A (110)-oriented surface of CsSnCl3 (cesium tin trichloride) (space group #221) (from the bulk band edges) was studied in ML-DFT-r2SCAN, where its ionization energy equals 4.49 eV.
Within ML-DFT-r2SCAN, the SrCuF4(010) surface (space group #36) (from the bulk band edges) is found to have an ionization energy of 6.42 eV.
Within ML-DFT-HSE06, the KNaB2F12(11-20) surface (space group #174) (from the bulk band edges) is found to have an ionization energy of 11.11 eV.
the FeAlBO4(210) surface (space group #62) (from the bulk band edges) was studied in ML-DFT-HSE06, where its ionization energy equals 5.80 eV.
Within ML-DFT-HSE06, a (110)-oriented surface of La2Si2O7 (lanthanum disilicate) (space group #12) (from the bulk band edges) is found to have an ionization energy of 6.81 eV.
the ordered Ba0.5Sr0.5F2(001) surface (space group #129) (from the bulk band edges) was studied in ML-r2SCAN+rVV10, where its ionization energy equals 7.31 eV.
A (110)-oriented surface of NaYS2 (sodium yttrium sulfide) (space group #15) (from the bulk band edges) was studied in ML-DFT-HSE06, where its ionization energy equals 5.65 eV.
the CaPdGeS5(100) surface (space group #15) (from the bulk band edges) was studied in ML-DFT-r2SCAN, where its ionization energy equals 5.74 eV.
the Na6GeI8(110) surface (space group #225) (from the bulk band edges) was studied in ML-r2SCAN+rVV10, where its ionization energy equals 5.75 eV.
Within ML-DFT-r2SCAN, the Tl2AlN3(100) surface (space group #36) (from the bulk band edges) is found to have an ionization energy of 5.16 eV.
the KGdS2(10-11) surface (space group #166) (from the bulk band edges) was studied in ML-DFT-HSE06, where its ionization energy equals 5.12 eV.
Within ML-DFT-HSE06, the (0001) surface of WMo2N6 (space group P63/mmc) (from the bulk band edges) is found to have an ionization energy of 7.26 eV.
the stannite Ag2CdSnS4(001) surface (from the bulk band edges) was studied in ML-r2SCAN+rVV10, where its ionization energy equals 5.39 eV.
Within ML-DFT-HSE06, a (211)-oriented surface of KO2 (potassium superoxide) (space group #58) (from the bulk band edges) is found to have an ionization energy of 5.08 eV.
Within ML-DFT-HSE06, the AgAsO2(21-34) surface (space group #148) (from the bulk band edges) is found to have an ionization energy of 6.07 eV.
Within ML-r2SCAN+rVV10, the (0001) surface of Na3CaY3Te7 (space group R3m) (from the bulk band edges) is found to have an ionization energy of 2.86 eV.
The (011) surface of Sm7Mo7O30 (space group P-1) (from the bulk band edges) was studied in ML-r2SCAN+U (remark: 4f levels left out), where its ionization energy equals 5.63 eV.
the MoNpSbO6(130) surface (space group #60) (from the bulk band edges) was studied in ML-DFT-r2SCAN, where its ionization energy equals 5.39 eV.
Within ML-DFT-r2SCAN, the Eu3Al2As4(110) surface (space group #15) (from the bulk band edges) is found to have an ionization energy of 2.75 eV.
the Cd2OSe(112) surface (space group #122) (from the bulk band edges) was studied in ML-DFT-r2SCAN, where its ionization energy equals 5.79 eV.
Within ML-r2SCAN+rVV10, the Ba2YAlSe5(100) surface (space group #36) (from the bulk band edges) is found to have an ionization energy of 4.98 eV.
the Sc4C3(101) surface (space group #121) (from the bulk band edges) was studied in ML-DFT-r2SCAN, where its ionization energy equals 3.12 eV.
Within ML-DFT-HSE06, the Cs2MgH4(100) surface (space group #136) (from the bulk band edges) is found to have an ionization energy of 4.39 eV.
Within ML-DFT-HSE06, a (11-1)-oriented surface of Gd2O2(O2) (space group #12) (from the bulk band edges) is found to have an ionization energy of 6.46 eV.